Surrogate-model predictions

ML-HSE predicts that F on As's site next to Mg on Ga's site in zinc-blende GaAs (F-43m) has a binding energy E_b (positive means attraction) for F_As⁰ + Mg_Ga⁻ → (F_As–Mg_Ga)⁻ of 1.15 eV.
ML-estimated HSE gives Li on Al's site next to W on Al's site in theta-Al2O3 (C2/m) a binding energy E_b (positive means attraction) for Fermi level in the middle of the gap of 1.64 eV.
estimated HSE gives F on O's site next to interstitial Cu in alpha-quartz SiO2 (P3221) a binding energy E_b (positive means attraction) for Fermi level in the middle of the gap of 0.01 eV.
ML-HSE gives a nearest-neighbor Mg_Si–Zr_Si pair in β-N4Si3 a binding energy E_b (positive means attraction) for Mg_Si²⁻ + Zr_Si⁰ → (Mg_Si–Zr_Si)²⁻ of 0.06 eV.
surrogate HSE gives a nearest-neighbor O_S–Si_W pair in 2H-S2W (P63/mmc) a binding energy E_b (positive means attraction) for neutral defects of 0.2 eV.
estimated HSE predicts that Al on In's site next to interstitial H in bixbyite In2O3 (Ia-3) has a binding energy E_b (positive means attraction) for Fermi level at the conduction band minimum of 0.23 eV.
ML-HSE gives Lu on Zn's site next to a vacancy of Zn in zinc-blende ZnS (F-43m) a binding energy E_b (positive means attraction) for Lu_Zn⁺ + V_Zn⁰ → (Lu_Zn–V_Zn)⁺ of 0.52 eV.
estimated HSE predicts that a vacancy of As next to interstitial Fe in cubic BAs (F-43m) has a binding energy E_b (positive means attraction) for Fermi level at the conduction band minimum of 2.33 eV.
estimated HSE predicts that a nearest-neighbor Y_Ga–H_i pair in wurtzite GaN (P63mc) has a binding energy E_b (positive means attraction) for Fermi level at the valence band maximum of 0.54 eV.
ML-HSE gives a nearest-neighbor S_C–Cu_i pair in 4H-CSi a binding energy E_b (positive means attraction) for Fermi level in the middle of the gap of -0.7 eV.
ML-HSE gives a nearest-neighbor Co_i–Li_i pair in monoclinic Ga2O3 a binding energy E_b (positive means attraction) for Co_i²⁺ + Li_i⁺ → (Co_i–Li_i)³⁺ of -0.68 eV.
estimated HSE gives a nearest-neighbor N_O–Zn_Mg pair in B1 MgO a binding energy E_b (positive means attraction) for N_O⁺ + Zn_Mg⁰ → (N_O–Zn_Mg)⁺ of 0.56 eV.